Estimated by a model fitted to DFT

Nb3Ge(100) [Pm-3n]/FeSn(20-21) [P6/mmm] interface by surrogate r²SCAN+rVV10 => work of separation W_sep 3.16 J/m2
CdO(100) [Fm-3m]/CdS(11-20) [P63mc] interface by surrogate r²SCAN+rVV10 => work of separation W_sep 0.54 J/m2
MgMoN2(0001) [P63/mmc]/Ca2SnO4(010) [Pbam] interface by surrogate r²SCAN+rVV10 => work of separation W_sep 2.55 J/m2
NiS(11-20) [R3m]/ScS(100) [Fm-3m] interface by surrogate r²SCAN+rVV10 => work of separation W_sep 1.59 J/m2
W2C(010) [Pbcn]/Nb3Pt(110) [Pm-3n] interface by surrogate r²SCAN+rVV10 => work of separation W_sep 5.42 J/m2
I4/mmm NbPd3(101) on Im-3m Ra(110) by surrogate r²SCAN+rVV10 => work of separation W_sep 2.36 J/m2
P63/mmc Cr2AlC(0001) on Pnnm FeP2(001) by surrogate r²SCAN+rVV10 (remark: this method failed a lab check: work of separation) => work of separation W_sep 4.81 J/m2
WTe2(001) [Pmn21]/Au(110) [Fm-3m] interface by surrogate r²SCAN+rVV10 => work of separation W_sep 0.93 J/m2
TiSi(110) [Pnma]/Na2S5(011) [Pnma] interface by surrogate r²SCAN+rVV10 (remark: this method failed a lab check: work of separation) => work of separation W_sep 1.69 J/m2
Nb3S4(10-10) [P63/m]/Hf(0001) [P63/mmc] interface by surrogate r²SCAN+rVV10 => work of separation W_sep 2.67 J/m2
Pt3Ge2(100) [Pnma]/NiAs(10-10) [P63/mmc] interface by surrogate r²SCAN+rVV10 => work of separation W_sep 2.17 J/m2
NbGa3(001) [I4/mmm]/PrPt2(100) [Fd-3m] interface by surrogate r²SCAN+rVV10 => work of separation W_sep 3.32 J/m2
CuBSe2(110) [I-42d]/BaSnF6(01-12) [R-3] interface by surrogate r²SCAN+rVV10 => work of separation W_sep 0.35 J/m2
Pt3Ge2(100) [Pnma]/LaGa2(0001) [P6/mmm] interface by surrogate r²SCAN+rVV10 => work of separation W_sep 3.26 J/m2
MoTe2(001) [P21/m]/BaGeF6(11-20) [R-3m] interface by surrogate r²SCAN+rVV10 (remark: this method failed a lab check: work of separation) => work of separation W_sep 0.18 J/m2
AuSn4(010) [Ccce]/NbN(10-10) [P-6m2] interface by surrogate r²SCAN+rVV10 => work of separation W_sep 1.18 J/m2
P-421c Pd4Se(100) on Pmmn Cu3Al(100) by surrogate r²SCAN+rVV10 => work of separation W_sep 3.6 J/m2
NbAs2(20-1) [C2/m]/ThCl4(101) [I41/amd] interface by surrogate r²SCAN+rVV10 (remark: this method failed a lab check: work of separation) => work of separation W_sep 0.54 J/m2
In(101)/B-ended NbB2(0001) interface by surrogate r²SCAN+rVV10 (remark: this method has passed no lab check, and failed one on pairs that react) => work of separation W_sep 1.79 J/m2
I4/m Hf5Te4(100) on Pnma La2TiO5(001) by surrogate r²SCAN+rVV10 (remark: this method failed a lab check: work of separation) => work of separation W_sep 1.73 J/m2
Ni(111) [Fm-3m]/TiSi2(001) [Cmcm] interface by surrogate r²SCAN+rVV10 => work of separation W_sep 4.2 J/m2
Mo(110) [Im-3m]/W2C(111) [Pbcn] interface by surrogate r²SCAN+rVV10 => work of separation W_sep 5.05 J/m2
ZrSe3(001) [P21/m]/NaI(110) [Fm-3m] interface by surrogate r²SCAN+rVV10 => work of separation W_sep 0.24 J/m2
HfTe2(0001) [P-3m1]/Ta2Ni(211) [I4/mcm] interface by surrogate r²SCAN+rVV10 => work of separation W_sep 1.58 J/m2